Surrogate-model predictions

| Compound | Functional | Remark | Result |
|---|---|---|---|
| Im-3m W(110) deposited on P4₂/n Hf₃Ge(110) | ML-predicted r²SCAN+rVV10 | - | separation work 5.04 J/m2 |
| Pm-3m Ba3SnO(100) on Pm-3m BaMoO3(110) | ML-predicted r²SCAN+rVV10 | - | separation work 1.33 J/m2 |
| P4/mmm FePt(001) deposited on Pm-3m TlBr(110) | ML-predicted r²SCAN+rVV10 | this method failed a lab check: work of separation | separation work 1.24 J/m2 |
| Fm-3m Li₃Sb(100) deposited on F-43m ScPdSb(110) | ML-predicted r²SCAN+rVV10 | - | separation work 1.21 J/m2 |
| Pm-3m ScAl₃(110) deposited on Fm-3m Yb(111) | ML-predicted r²SCAN+rVV10 | - | separation work 1.94 J/m2 |
| Pm-3m TbMg(100) deposited on P-4m2 Si₃Ge(210) [diamond structure (310)] | ML-predicted r²SCAN+rVV10 | this method failed a lab check: work of separation | separation work 3.06 J/m2 |
| Fm-3m Au(110) on P4/nmm InBi(001) | ML-predicted r²SCAN+rVV10 | - | separation work 1.25 J/m2 |
| Fm-3m LiBr(110) deposited on Cc Ga₂Se₃(010) | ML-predicted r²SCAN+rVV10 | - | separation work 0.63 J/m2 |
| Fm-3m Ir(111) on Fm-3m Rb2SnCl6(111) | ML-predicted r²SCAN+rVV10 | this method failed a lab check: work of separation | separation work 0.47 J/m2 |
| P63mc BeO(11-20) on Fm-3m CaTe(100) | ML-predicted r²SCAN+rVV10 | - | separation work 0.39 J/m2 |
| P63/mmc Cd(10-10) on P-421c Pd4Se(110) | ML-predicted r²SCAN+rVV10 | - | separation work 3.12 J/m2 |
| Au(111) bonded to YAlO₃(100) (orthorhombic perovskite structure) | ML-predicted r²SCAN+rVV10 | this method failed a lab check: a work of adhesion's change between two substrates | ideal work of separation (W_sep) 0.98 J/m2 |
| R3m InSe(0001) on P213 RuGe(100) | ML-predicted r²SCAN+rVV10 | - | separation work 0.77 J/m2 |
| P6₃/mmc BN(0001) deposited on R-3 ZnTiO₃(0001) | ML-predicted r²SCAN+rVV10 | - | separation work 0.51 J/m2 |
| Im-3m Ir3Ge7(100) on Im-3m Ta(100) | ML-predicted r²SCAN+rVV10 | - | separation work 3.9 J/m2 |
| Pm-3m ScPt3(110) on Fm-3m CaS(100) | ML-predicted r²SCAN+rVV10 | this method failed a lab check: work of separation | separation work 1.51 J/m2 |
| Pm-3m YPd₃(100) deposited on I-42d CdGeAs₂(100) | ML-predicted r²SCAN+rVV10 | this method failed a lab check: work of separation | separation work 2.43 J/m2 |
| P4₂/mnm RuO₂(100) deposited on Fm-3m LaSe(100) | ML-predicted r²SCAN+rVV10 | - | separation work 3.15 J/m2 |
| P6/mmm YB₂(10-11) deposited on Pm-3m PdCu₃(100) | ML-predicted r²SCAN+rVV10 | - | separation work 3.06 J/m2 |
| P-3m1 Co₂AlSi₂(11-20) deposited on P6₃/mmc Co(0001) | ML-predicted r²SCAN+rVV10 | - | separation work 4.24 J/m2 |
| Pm-3m SrHg(100) deposited on F-43m TiCoSb(110) | ML-predicted r²SCAN+rVV10 | this method failed a lab check: work of separation | separation work 1.88 J/m2 |
| Cmc2₁ MoP₂(010) deposited on Ibam Ti₆Ge₅(110) | ML-predicted r²SCAN+rVV10 | - | separation work 2.86 J/m2 |
| P4₂/mnm RuO₂(101) deposited on I-42d AgGaSe₂(101) | ML-predicted r²SCAN+rVV10 | this method failed a lab check: work of separation | separation work 0.79 J/m2 |
| Fm-3m Pd(110) deposited on Fm-3m PaAs(100) | ML-predicted r²SCAN+rVV10 | - | separation work 4.08 J/m2 |